1. In(101) on SnO2(110) (rutile structure): ML-r²SCAN+rVV10 (remark: this method failed a lab check) interface separation energy 1.33 J/m2
2. Cu(111) on MoSi2(001) (molybdenum disilicide structure): ML-r²SCAN+rVV10 (remark: this method failed a lab check) interface separation energy 3.31 J/m2
3. Ag(111) on RhSi(001) (FeSi structure): ML-r²SCAN+rVV10 (remark: this method failed a lab check) interface separation energy 2.11 J/m2
4. Ga(010)–Ni2B(101) (CuAl2 type) interface: ML-r²SCAN+rVV10 (remark: this method failed a lab check) interface separation energy 3.21 J/m2
5. Pt(111)–TiAl-terminated Ti3AlC(001) (antiperovskite type) interface: ML-r²SCAN+rVV10 (remark: this method failed a lab check) interface separation energy 4.98 J/m2
6. Be(0001) on MgGa2O4(001) (spinel structure): ML-r²SCAN+rVV10 (remark: this method failed a lab check) interface separation energy 0.77 J/m2
7. Ni(001)–Li2O(110) (antifluorite type) interface: ML-r²SCAN+rVV10 (remark: this method failed a lab check) interface separation energy 1.53 J/m2
8. Na(110)–VN(110) (rock salt type) interface: ML-r²SCAN+rVV10 (remark: this method failed a lab check) interface separation energy 1.54 J/m2
9. TiAl(101) on Co-ended CoSi(111) (FeSi structure): ML-r²SCAN+rVV10 (remark: this method failed a lab check) interface separation energy 3.70 J/m2
10. Nb(110)–Ta2O5(100) (B-type pentoxide type) interface: ML-r²SCAN+rVV10 (remark: this method failed a lab check) interface separation energy 2.40 J/m2
11. CuAu(101) on NaCl(001) (rock salt structure): ML-r²SCAN+rVV10 (remark: this method failed a lab check) interface separation energy 0.41 J/m2
12. Na(110)–ZnGa2O4(001) (spinel type) interface: ML-r²SCAN+rVV10 (remark: this method failed a lab check) interface separation energy 1.13 J/m2
13. Rh(001) on Nb2C(0001) (anti-CdI2 structure): ML-r²SCAN+rVV10 (remark: this method failed a lab check) interface separation energy 6.22 J/m2
14. Ag(001)–TaB(101) (CrB type) interface: ML-r²SCAN+rVV10 (remark: this method failed a lab check) interface separation energy 2.49 J/m2
15. Re(0001) on NbN(001) (rock salt structure): ML-r²SCAN+rVV10 (remark: this method failed a lab check) interface separation energy 3.24 J/m2
16. Sr(111)–Mg-terminated MgB2(0001) (aluminium diboride type) interface: ML-r²SCAN+rVV10 (remark: this method failed a lab check) interface separation energy 1.35 J/m2
17. W(110) on Ta2C(01−11) (anti-CdI2 structure): ML-r²SCAN+rVV10 (remark: this method failed a lab check) interface separation energy 4.85 J/m2
18. Pb(111)–SnO2(100) (rutile type) interface: ML-r²SCAN+rVV10 (remark: this method failed a lab check) interface separation energy 0.67 J/m2
19. Ir(001) on VSi2(11−21) (C40 structure): ML-r²SCAN+rVV10 (remark: this method failed a lab check) interface separation energy 5.30 J/m2
20. Ir(111)–CoSi2(111) (fluorite type) interface: ML-r²SCAN+rVV10 (remark: this method failed a lab check) interface separation energy 4.34 J/m2
21. Zn(0001) on Hf-ended HfB2(0001) (aluminium diboride structure): ML-r²SCAN+rVV10 (remark: this method failed a lab check) interface separation energy 3.41 J/m2
22. Hf(0001)–Nb2C(01−11) (anti-CdI2 type) interface: ML-r²SCAN+rVV10 (remark: this method failed a lab check) interface separation energy 4.18 J/m2
23. TiAl(101)–Ta2O5(111) (B-type pentoxide type) interface: ML-r²SCAN+rVV10 (remark: this method failed a lab check) interface separation energy 1.83 J/m2
24. Pt3Sn(111) on YF3(010) (β-YF3 structure): ML-r²SCAN+rVV10 (remark: this method failed a lab check) interface separation energy 0.40 J/m2